At the ML-r2SCAN+U level, Cr5Si2O12 (P-1) shows a predicted bandgap volume deformation potential α_V of -0.86 eV. According to ML-r²SCAN, RbBe2ScAl6V2O18 (R-3m) has a predicted bandgap volume deformation potential α_V of -0.77 eV. According to ML-r²SCAN, Ni2TeS2O3 (Pm-3n) has a predicted bandgap volume deformation potential α_V of -0.79 eV. According to ML-r2SCAN+rVV10, ZnBePN3 (Cc) has a predicted bandgap volume deformation potential α_V of -4.29 eV. At the ML-r2SCAN+rVV10 level, SnH6N2OSeF2 (P-1) shows a predicted bandgap volume deformation potential α_V of 1.32 eV. At the ML-r²SCAN level, Nb2In4AgBi2AuO18 (P3m1) shows a predicted bandgap volume deformation potential α_V of -1.92 eV. At the ML-r2SCAN+rVV10 level, H21C23Br3N10O10 (P-1) shows a predicted bandgap volume deformation potential α_V of 0.91 eV. At the ML-r2SCAN+U level, GaVF6 (R-3) shows a predicted bandgap volume deformation potential α_V of -0.08 eV. At the ML-r2SCAN+U level, ZnW(PO4)2 (P21/m) shows a predicted bandgap volume deformation potential α_V of 0.08 eV. At the ML-r²SCAN level, SrScBTe4 (P21/m) shows a predicted bandgap volume deformation potential α_V of 1.52 eV. According to ML-r2SCAN+rVV10, Ag3SbSe2S2 (P-1) has a predicted bandgap volume deformation potential α_V of -0.16 eV. According to ML-r²SCAN, OAl2B28 (P1) has a predicted bandgap volume deformation potential α_V of 0.09 eV.